cation-ordered rock-salt Li₃NbO₄(100) grown on MAX-phase Zr₂InN(101̄0) was studied in ML-r²SCAN+rVV10 (remark: this method failed a lab check), where its work of separation equals 0.91 J m⁻².

Within ML-HSE06, Ni3U4O12 (space group C2/m) is found to have an estimated energy band gap of 2.40 eV.

orthorhombic Pt₃Ge₂(001)/spinel ZnCr₂O₄(100) was studied in ML-r²SCAN+rVV10 with HSE06 band edges (remark: this method failed a lab check), where its electron injection barrier equals 2.12 eV.

SiO₂/HfO₂ (amorphous, oxide dipole layer with P/Ti = 75/25) was studied in ML-r2SCAN (remark: a learned potential made the glass; this method failed a lab check; the HfO2 is largely crystalline), where its threshold voltage shift ΔV_th equals -0.424 V.

ErSb on GaN(10-10) was studied in ML-r2SCAN, where its energy per unit interface area equals 0.66 J m⁻².

MgGa8Fe9Ni17 (space group P-6m2) was studied in ML-r2SCAN, where its ħω_p equals 4.22 eV.

Ti₄InPN₂ (space group P6̄m2, no. 187) was studied in ML-r2SCAN, where its ħω_p equals 2.84 eV.

Within ML-r²SCAN+rVV10, the α-In₂Se₃ monolayer (tetrahedral In down)/Re(0001) interface is found to have an unrelaxed work of adhesion of 3.04 J m⁻².

Ag₂₄S₈ClF₇ (space group R3, no. 146) (at 300 kelvin) was studied in ML-r2SCAN, where its isotope-pure lattice thermal conductivity (LTC) equals 0.297 W/mK.

amorphous Si79Mg15B6 oxynitride with 93% N was studied in ML-r²SCAN+rVV10 (remark: a learned potential made the glass), where its formation energy per atom (E_form) equals -1.21 eV per atom.

Within ML-r²SCAN+rVV10, amorphous Nb₂₂Si₅.₁Sc₃O₆₉.₈ (remark: a learned potential made the glass) is found to have a Young modulus of 68 GPa.

Within ML-r2SCAN, the (10-11) surface of TbFe4C (space group P6/mmm) is found to have a S adsorption energy (r2SCAN) of -3.12 eV.

Within ML-r²SCAN+rVV10, hexagonal Be(0001) grown on orthorhombic LaInO₃(110) (remark: this method failed a lab check) is found to have a work of separation of 1.80 J m⁻².

Within ML-r²SCAN with HSE06 band edges, the Gd_Ca defect in Ca₂NF (space group Fd3̄m, no. 227) (at the allowed chemical potentials that minimize its formation energy) (remark: further charges may be stable) is found to have a defect formation energy with E_F halfway between the VBM and CBM of -0.46 eV.

Within ML-HSE06, SnAlVO4 (space group Imma) is found to have an estimated energy band gap of 1.63 eV.

Within ML-r²SCAN with HSE06 band edges, the Mn_N defect in HfSiBNO₄ (space group P6₃/m, no. 176) (remark: further charges may be stable) is found to have a (0/+1) thermodynamic transition level above the valence band edge of 2.63 eV.